All results below come from a machine-learned surrogate that estimates what the named method would give; none is a calculation or measurement. Some random noise has been added.

Estimated HSE puts the binding energy (isolated defects minus complex) for neutral defects for a defect pair of As-site Bi and H at an interstitial site in B3 aluminium arsenide at about 0.70 eV.
Density functional theory with estimated HSE puts the Eb for neutral pair from neutral constituents (> 0 is attractive) for the In_Ti-V_Ti associate in tetragonal strontium titanium trioxide at -1.7 eV.
Using estimated HSE, we find that the E_bind (energy cost of separating the pair) for neutral pair from neutral constituents for the Na-Hf pair (Na_Al–Hf_i) in wurtzite AlN is about 8.1 eV.
Q: What is the estimated HSE association energy (isolated defects minus complex) for neutral defects for platinum on the aluminum site adjacent to the molybdenum interstitial (Pt_Al–Mo_i) in θ-aluminum(III) oxide (C2/m, No. 12)? A: 2.96 eV.
The binding energy (positive if they attract) (between neutral defects) for sodium at an interstitial site paired with a bismuth substitutional on oxygen in sinoite (Si2N2O), according to estimated HSE, is about 2.83 eV.
